Values estimated by a neural network for known or invented materials (not first-principles results)

Task: estimate the ML-r²SCAN, quasi-harmonic to first order result for the chromium iron silicide Cr<sub>2</sub>Fe<sub>6</sub>Si<sub>11</sub> (P4/mmm, No. 123).
Answer: mean linear thermal expansion at 300 K by r2SCAN 8 10⁻⁶/K

Q: What does ML-r2SCAN meta-GGA give for RaAl<sub>4</sub>Sb<sub>2</sub>O<sub>12</sub> (I4/m, No. 87)?
A: The mean linear thermal expansion at 300 K is 6 ppm/K.

Q: What does ML-r2SCAN meta-GGA give for BaMgS2 (I-42d)?
A: The mean linear thermal expansion at 300 K is 13 ppm/K.

Q: What does ML-r2SCAN meta-GGA give for FrRu2P2 (P4/nmm)?
A: The mean linear thermal expansion at 300 K is 14 ppm/K.

Task: estimate the ML-r²SCAN+rVV10, quasi-harmonic to first order result for the barium cadmium zinc telluride BaCdZn<sub>2</sub>Te<sub>4</sub> (P321, No. 150).
Answer: mean linear thermal expansion at 300 K by r2SCAN 12 10⁻⁶/K

Q: What does ML-r²SCAN, quasi-harmonic to first order give for MgAlAgHgS4 (I-4)?
A: The mean linear thermal expansion at 300 K by r2SCAN is 5 10⁻⁶/K.

Q: What does ML-r²SCAN, quasi-harmonic to first order give for RbGa3Si3Ge (P4mm)?
A: The mean linear thermal expansion at 300 K by r2SCAN is 13 10⁻⁶/K.

Task: estimate the ML-r²SCAN, quasi-harmonic to first order result for Mg<sub>3</sub>GeO<sub>5</sub> (P2<sub>1</sub>, No. 4).
Answer: mean linear thermal expansion at 300 K by r2SCAN 9 10⁻⁶/K

Q: What does ML-r²SCAN, quasi-harmonic to first order give for the gallium aluminum boride Ga<sub>2</sub>AlB<sub>3</sub> (P-3, No. 147)?
A: The mean linear thermal expansion at 300 K by r2SCAN is 14 10⁻⁶/K.

Q: What does ML-r²SCAN, quasi-harmonic to first order give for the calcium scandium titanium nitride CaSc<sub>4</sub>Ti<sub>2</sub>N<sub>7</sub> (P6<sub>3</sub>mc, No. 186)?
A: The mean linear thermal expansion at 300 K by r2SCAN is 8 10⁻⁶/K.

Task: estimate the ML-r²SCAN, quasi-harmonic to first order result for beryllium sulfide (F-43m, No. 216).
Answer: mean linear thermal expansion at 300 K by r2SCAN 7 10⁻⁶/K

Q: What does ML-r²SCAN+rVV10 give for chalcopyrite-type zinc tin antimonide?
A: The mean linear thermal expansion at 300 K is 7 ppm/K.